monoclinic Ge2MgSe2Te2 (space group C2/m) by ML-r²SCAN+rVV10 -> abs. cross section per particle volume (small sphere in water, 700–1350 nm) 4.63 μm²/μm³
orthorhombic NdO6Pb3 (space group P2_12_12_1) by ML-r²SCAN+U -> ρ_calc 8.89 g/cm^3
amorphous Ti63Hf15Ge12La10 oxide by ML-r²SCAN+rVV10 (remark: a learned potential made the glass) -> mean bond distance 2.038 Å
tetragonal GaGe3Nb2 (space group P-4m2) by ML-r2SCAN -> Poisson's ratio 0.223
monoclinic AlFe2NbO6 (space group C2/m) by ML-r²SCAN shifted to the HSE06 gap -> static electronic birefringence 0.078
tetragonal NiPt2Yb (space group I4/mmm) by ML-r2SCAN -> electronic density of states N(E_F) with SO coupling 1.85 per eV per atom
monoclinic Mn2O4Re (space group Cm) by ML-r²SCAN+U -> estimated minimum direct band gap 0.94 eV
Ti5Se4(110) [I4/m] on a Bi2O2Te(101) [I4/mmm] substrate by ML-r²SCAN+rVV10 -> dipole potential step across the interface 0.20 eV
AlxGa1−xSb (x = 0.5)/AlxGa1−xSb (x = 0.875), strained to InAs (001) by ML-HSE06 + spin-orbit coupling -> estimated energy gap of the second layer 1.36 eV
monoclinic FNpO4V (space group P2_1/c) by ML-r2SCAN -> highest zone-centre LO frequency 941 1/cm
monoclinic AlCsSSe (space group Cc) by ML-r²SCAN+rVV10 -> E_coh 4.00 eV/atom
monoclinic Ge2Se4SiTe2 (space group P2_1/c), native Se interstitial, at the chemical potential limit most favorable to the defect by ML-r²SCAN with HSE06 band edges (remark: further charges may be stable) -> defect formation energy of the -1 charge state for E_F at the valence band edge 2.72 eV
tetragonal ordered CaZr0.2Ti0.8O3 (space group P4/mmm) by ML-r2SCAN -> m_h (∥ ab) 1.88 mₑ
monoclinic As7CGeIn7S32 (space group P2_1) by ML-r²SCAN + spin-orbit coupling -> conduction band spin splitting parameter α_c 0.0672 eV Å
monoclinic ordered Ba0.25Sr0.5Ca0.25S (space group P2/m) by ML-r²SCAN+rVV10 shifted to the HSE06 gap -> V_d 17.0
melt-quenched amorphous 51Al2O3-28Ta2O5-21Bi2O3 (mol%) by ML-r²SCAN+rVV10 (remark: a learned potential made the glass) -> average coordination number of the cations 5.08